Machine-learning estimates, not calculations

Cu3Au (111)/α-MoB-type WB (110)
functional: surrogate r2SCAN+rVV10
remark: this method has passed no lab check, and failed one on pairs that react
work of interfacial separation per unit area: 2.94 J m-2

orthorhombic Cu3Sn (100) on a tetragonal La2Pd2O5 (110) substrate
functional: surrogate r2SCAN+rVV10
remark: this method failed a lab check: work of separation
interface separation energy: 1.34 J m-2

Pnnm Pd2B(110) on Cmcm TlI(001)
functional: surrogate r2SCAN+rVV10
remark: this method failed a lab check: work of separation
interface separation energy: 0.99 J m-2

cubic Co2MnGa (110) on a hexagonal LaCu2 (10-11) substrate
functional: surrogate r2SCAN+rVV10
interface separation energy: 2.87 J m-2

hexagonal Zn (0001) on a cubic HfRu (111) substrate
functional: surrogate r2SCAN+rVV10
interface separation energy: 3.49 J m-2

face-centered cubic Rh (100) on a monoclinic Pt3Si (11-1) substrate
functional: surrogate r2SCAN+rVV10
interface separation energy: 4.28 J m-2

La (001)/spinel-type MgGa2O4 (001)
functional: surrogate r2SCAN+rVV10
remark: this method failed a lab check: a work of adhesion's change between two substrates
work of interfacial separation per unit area: 1.53 J m-2

P63/mmc Re(10-11) on P63/mmc C(0001)
functional: surrogate r2SCAN+rVV10
interface separation energy: 0.99 J m-2

tetragonal AgIn5Se8 (001) on a tetragonal Ba2CaWO6 (110) substrate
functional: surrogate r2SCAN+rVV10
interface separation energy: 0.66 J m-2

P63/mmc Nd(0001) on I41md TaAs(101)
functional: surrogate r2SCAN+rVV10
interface separation energy: 3.17 J m-2

orthorhombic Y3Ge5 (001) on an orthorhombic BaZnOS (010) substrate
functional: surrogate r2SCAN+rVV10
remark: this method failed a lab check: work of separation
interface separation energy: 0.61 J m-2

trigonal PtSe2 (0001) on a wurtzite-stannite Cu2MgSiS4 (010) substrate
functional: surrogate r2SCAN+rVV10
remark: this method failed a lab check: work of separation
interface separation energy: 0.41 J m-2

chalcopyrite CuAlTe2 (001) on a cubic AlSb (100) substrate
functional: surrogate r2SCAN+rVV10
interface separation energy: 1.89 J m-2

I4/mmm Gd2BiO2(103) on I-4 Ni3P(110)
functional: surrogate r2SCAN+rVV10
interface separation energy: 1.46 J m-2

P63/mmc Ti2AlC(0001) on I41/amd MoB(001)
functional: surrogate r2SCAN+rVV10
interface separation energy: 5.28 J m-2

tetragonal NbAs (001) on an orthorhombic PtSi (100) substrate
functional: surrogate r2SCAN+rVV10
interface separation energy: 3.61 J m-2

cubic MgAg (100) on a cubic TiN (100) substrate
functional: surrogate r2SCAN+rVV10
interface separation energy: 1.2 J m-2

rhombohedral RbNdO2 (0001) on a cubic ZrO2 (111) substrate
functional: surrogate r2SCAN+rVV10
interface separation energy: 0.44 J m-2

rhombohedral Y2C (10-14) on a tetragonal TaAs (001) substrate
functional: surrogate r2SCAN+rVV10
interface separation energy: 2.65 J m-2

Ti(0001) on B-ended YB2(0001) (aluminium diboride structure)
functional: surrogate r2SCAN+rVV10
remark: this method has passed no lab check, and failed one on pairs that react
work of interfacial separation per unit area: 6.97 J m-2

α-Tl (10-11) on an orthorhombic Cu3AsS4 (010) substrate
functional: surrogate r2SCAN+rVV10
remark: this method failed a lab check: work of separation
interface separation energy: 0.77 J m-2

Mg(0001) on KCl(110) (rock salt structure)
functional: surrogate r2SCAN+rVV10
remark: this method failed a lab check: a work of adhesion's change between two substrates
work of interfacial separation per unit area: 0.29 J m-2

Pnma HfSi(001) on P63/mcm Ti5Si3(10-10)
functional: surrogate r2SCAN+rVV10
interface separation energy: 3.22 J m-2

Fm-3m Pt(110) on I-42d ZnGeP2(101)
functional: surrogate r2SCAN+rVV10
remark: this method failed a lab check: work of separation
interface separation energy: 3.42 J m-2

Ga (010)/MnP-type PtSi (210)
functional: surrogate r2SCAN+rVV10
remark: this method has passed no lab check, and failed one on pairs that react
work of interfacial separation per unit area: 1.99 J m-2

α-V3S (110) on a cubic TiW (111) [bcc (111)] substrate
functional: surrogate r2SCAN+rVV10
interface separation energy: 3.96 J m-2

cubic Si (111) on a hexagonal Na3P (10-10) substrate
functional: surrogate r2SCAN+rVV10
interface separation energy: 1.48 J m-2

hexagonal NiAs (10-11) on a hexagonal Nb2GaC (0001) substrate
functional: surrogate r2SCAN+rVV10
interface separation energy: 4.19 J m-2

orthorhombic ZrPtGe (100) on a tetragonal Zr3Ge (100) substrate
functional: surrogate r2SCAN+rVV10
interface separation energy: 3.49 J m-2

P-3m1 Sc2C(01-11) on Pm-3m LaAlO3(110)
functional: surrogate r2SCAN+rVV10
remark: this method failed a lab check: work of separation
interface separation energy: 1.82 J m-2

trigonal ZrTe2 (0001) on a hexagonal MoTe2 (0001) substrate
functional: surrogate r2SCAN+rVV10
remark: this method failed a lab check: work of separation
interface separation energy: 0.29 J m-2

tetragonal MnO2 (100) on a cubic BN (110) substrate
functional: surrogate r2SCAN+rVV10
interface separation energy: 0.94 J m-2